amorphous SiO2/HfO2 with an oxide layer of 50% B and 50% Tl / ML-r²SCAN (remark: a learned potential made the glass; this method failed a lab check; the HfO2 is largely crystalline) / threshold shift -0.925 V
Ir (Fm$\bar{3}$m), dilute Ti dopant / ML-r²SCAN / heat of solution from its element -2.86 eV
Ho$_4$Ta$_6$Pb$_3$O$_{24}$ (Pmn2$_1$), vacancy-mediated oxygen self-diffusion, ion charge: -2, path: the easiest / ML-HSE06 on a learned potential's paths / migration barrier 0.70 eV
CaAgTe$_6$ (P4/mmm) / ML-r²SCAN / phonon-limited resistivity at 300 K 52 μΩ cm